Learned estimates of DFT results for known or invented materials (not calculations).

With ML-r²SCAN+rVV10, we obtain for a monoclinic tantalum ditelluride (201̄)/tetragonal copper gallium diselenide (101) junction (remark: this method failed a lab check) a separation work of 0.27 J/m².
With ML-r²SCAN+rVV10, we obtain for a cubic AuZn (100)/cubic cadmium telluride (100) junction (remark: this method failed a lab check) a separation work of 1.18 J/m².
With ML-r²SCAN+rVV10, we obtain for a hexagonal beryllium oxide (101̄0)/tetragonal copper indium diselenide (110) junction (remark: this method failed a lab check) a separation work of 0.45 J/m².
Calculations on a cubic platinum diphosphide (100)/rhombohedral RbNdS₂ (101̄4) junction with ML-r²SCAN+rVV10 (remark: this method failed a lab check) yield a separation work of 0.75 J/m².
Calculations on a fcc actinium (111)/cubic barium oxide (100) junction with ML-r²SCAN+rVV10 (remark: this method failed a lab check) yield a separation work of 0.93 J/m².
Calculations on Cmcm VB(010) on Pmc21 AlInN2(100) [wurtzite (11-20)] with ML-r²SCAN+rVV10 (remark: this method failed a lab check) yield a separation work of 3.48 J/m².
Calculations on a hexagonal Ta₂GaC (0001)/PbFCl-type barium hydride bromide (001) junction with ML-r²SCAN+rVV10 (remark: this method failed a lab check) yield a separation work of 0.81 J/m².
With ML-r²SCAN+rVV10, we obtain for a fcc copper (100)/rhombohedral antimony (0001) junction (remark: this method failed a lab check) a separation work of 1.43 J/m².
With ML-r²SCAN+rVV10, we obtain for P63/mmc Mg(10-11) on I4/mmm Ca4Sb2O(001) (remark: this method failed a lab check) a separation work of 0.69 J/m².
With ML-r²SCAN+rVV10, we obtain for a cubic silicon (111)/cubic antiperovskite Ca₃PN (100) junction, lattice match 4 (remark: this method failed a lab check) a separation work of 2.06 J/m².
With ML-r²SCAN+rVV10, we obtain for a hexagonal niobium gallium carbide (0001)/cubic silicon (100) junction (remark: this method failed a lab check) a separation work of 3.94 J/m².
Calculations on R-3m MgB9N(0001) on P63mc Ru7B3(10-10) with ML-r²SCAN+rVV10 (remark: this method failed a lab check) yield a separation work of 4.41 J/m².
Calculations on R3m NiS(11-20) on Fm-3m SrSe(100) with ML-r²SCAN+rVV10 (remark: this method failed a lab check) yield a separation work of 0.54 J/m².
With ML-r²SCAN+rVV10, we obtain for a trigonal lanthanum oxide (011̄1)/cubic lanthanum oxide (110) junction (remark: this method failed a lab check) a separation work of 1.37 J/m².
With ML-r²SCAN+rVV10, we obtain for I4/mcm SrS2(001) on P63/mmc BaAgSb(11-20) (remark: this method failed a lab check) a separation work of 1.32 J/m².
With ML-r²SCAN+rVV10, we obtain for Cmc21 Si2N2O(110) on Fddd Sc2Se3(001) (remark: this method failed a lab check) a separation work of 1.33 J/m².
With ML-r²SCAN+rVV10, we obtain for a tantalum nitride (101̄0) (P6̄m2)/cubic LuNiSb (110) junction, lattice match 3 (remark: this method failed a lab check) a separation work of 1.84 J/m².
With ML-r²SCAN+rVV10, we obtain for Fm-3m NdSb(100) on P63/mmc MnBi(10-10) (remark: this method failed a lab check) a separation work of 0.71 J/m².
With ML-r²SCAN+rVV10, we obtain for a hexagonal neodymium oxide (0001)/β-TeO₃ (0001) junction (remark: this method failed a lab check) a separation work of 2.03 J/m².
With ML-r²SCAN+rVV10, we obtain for P42/nmc ZrO2(100) on Pm-3m SrTiO3(110), fit 2 (remark: this method failed a lab check) a separation work of 1.64 J/m².
With ML-r²SCAN+rVV10, we obtain for a rhombohedral bismuth (0001)/triclinic calcium pyrovanadate (101) junction (remark: this method failed a lab check) a separation work of 0.28 J/m².
Calculations on a cubic LuMg (100)/trigonal gallium phosphate (0001) junction with ML-r²SCAN+rVV10 (remark: this method failed a lab check) yield a separation work of 4.23 J/m².
Calculations on a cubic Sr₃SnO (110)/cubic zinc selenide (110) junction with ML-r²SCAN+rVV10 (remark: this method failed a lab check) yield a separation work of 0.79 J/m².
With ML-r²SCAN+rVV10, we obtain for a cubic ZrMo₂ (100)/defect chalcopyrite zinc aluminum telluride (100) junction (remark: this method failed a lab check) a separation work of 2.25 J/m².
With ML-r²SCAN+rVV10, we obtain for a bcc vanadium (110)/α-Al (111) junction (remark: this method failed a lab check) a separation work of 3.98 J/m².
With ML-r²SCAN+rVV10, we obtain for a cubic tin telluride (110)/cubic cesium tellurium chloride (111) junction (remark: this method failed a lab check) a separation work of 0.24 J/m².
Calculations on a cubic iron monosilicide (110)/monoclinic yttrium disilicate (010) junction with ML-r²SCAN+rVV10 (remark: this method failed a lab check) yield a separation work of 1.21 J/m².
Calculations on an anti-ThCr2Si2-type Gd₂BiO₂ (001)/cubic zinc selenide (100) junction with ML-r²SCAN+rVV10 (remark: this method failed a lab check) yield a separation work of 2.17 J/m².
With ML-r²SCAN+rVV10, we obtain for a cubic lanthanum dihydride (111)/hexagonal silver cobalt oxide (0001) junction (remark: this method failed a lab check) a separation work of 2.34 J/m².
With ML-r²SCAN+rVV10, we obtain for a cubic thallium bromide (110)/cubic copper(I) iodide (110) junction (remark: this method failed a lab check) a separation work of 0.33 J/m².
With ML-r²SCAN+rVV10, we obtain for a rhombohedral PdCoO₂ (011̄5)/tetragonal dicobalt boride (101) junction (remark: this method failed a lab check) a separation work of 3.37 J/m².
With ML-r²SCAN+rVV10, we obtain for Immm Na2PtO2(001) on R-3m NaHF2(11-20) (remark: this method failed a lab check) a separation work of 0.65 J/m².